Surrogate-model predictions

We ran ML-r²SCAN+rVV10 on VN(100) on top of CuSe₂(010) and found that its work per unit area to separate the interface into two free surfaces is 1 J/m^2. When Im-3m Na(110) on P4/mbm Mo3B2(100) is calculated with ML-r²SCAN+rVV10, the work per unit area to separate the interface into two free surfaces is 1.5 J/m^2. When PbTe(110) on top of Lu₂Si₂O₇(010) is calculated with ML-r²SCAN+rVV10, the work per unit area to separate the interface into two free surfaces is 0.8 J/m^2. We ran ML-r²SCAN+rVV10 on Pnnm Pd2B(010) on Fm-3m NaBr(100) (remark: this method failed a lab check: work of separation) and found that its work per unit area to separate the interface into two free surfaces is 0.6 J/m^2. We ran ML-r²SCAN+rVV10 on Ta₂Ni(110) on top of B₁₃C₂(0001) and found that its work per unit area to separate the interface into two free surfaces is 5.2 J/m^2. We ran ML-r²SCAN+rVV10 on Bi₂Ru₂O₇(100) on top of Pb(110) and found that its work per unit area to separate the interface into two free surfaces is 1.3 J/m^2. When ThN(100) on top of La₂Hf₂O₇(110) is calculated with ML-r²SCAN+rVV10 (remark: this method failed a lab check: work of separation), the work per unit area to separate the interface into two free surfaces is 1.6 J/m^2. We ran ML-r²SCAN+rVV10 on NiMnSb(100) on top of Ni₃Se₂(101̄1) and found that its work per unit area to separate the interface into two free surfaces is 2.2 J/m^2. When NbGa₃(001) on top of Ca₃Ti₂O₇(100) is calculated with ML-r²SCAN+rVV10 (remark: this method failed a lab check: work of separation), the work per unit area to separate the interface into two free surfaces is 1.7 J/m^2. When AuZn(100) on top of Cu₂O(111) is calculated with ML-r²SCAN+rVV10 (remark: this method failed a lab check: work of separation), the work per unit area to separate the interface into two free surfaces is 2 J/m^2. We ran ML-r²SCAN+rVV10 on FePt(001) on top of cubic CdSe(100) (remark: this method failed a lab check: work of separation) and found that its work per unit area to separate the interface into two free surfaces is 2.2 J/m^2. We ran ML-r²SCAN+rVV10 on Pm-3m VIr3(110) on R-3m RbDyS2(10-11) (remark: this method failed a lab check: work of separation) and found that its work per unit area to separate the interface into two free surfaces is 1.5 J/m^2. We ran ML-r²SCAN+rVV10 on Mo₃Al₂C(100) on top of NdBO₃(101) (remark: this method failed a lab check: work of separation) and found that its work per unit area to separate the interface into two free surfaces is 1.4 J/m^2. When AuZn(110) on top of AgAlTe₂(110) is calculated with ML-r²SCAN+rVV10 (remark: this method failed a lab check: work of separation), the work per unit area to separate the interface into two free surfaces is 0.9 J/m^2. When Hf₅Al₃N(101̄0) on top of Pb₂O₃(100) is calculated with ML-r²SCAN+rVV10 (remark: this method failed a lab check: work of separation), the work per unit area to separate the interface into two free surfaces is 3.3 J/m^2. We ran ML-r²SCAN+rVV10 on PdCoO₂(0001) on top of SiO₂(100) (P4₁2₁2) (remark: this method failed a lab check: work of separation) and found that its work per unit area to separate the interface into two free surfaces is 2.8 J/m^2. When MoSi₂(110) on top of CuPN₂(100) is calculated with ML-r²SCAN+rVV10 (remark: this method failed a lab check: work of separation), the work per unit area to separate the interface into two free surfaces is 2.9 J/m^2.